| Compound | Symmetry | System | Theory | Remark | Result |
|---|---|---|---|---|---|
| La2Ir4CuSb3 | P-4m2, #115 | (0 0 1) slab | ML-RPBE | - | ΔE_H (RPBE) -0.53 eV |
| TeO2(101) with a CuPd(110) overlayer | - | - | ML-r²SCAN+rVV10 | this method failed a lab check | W_sep 0.94 J/m^2 |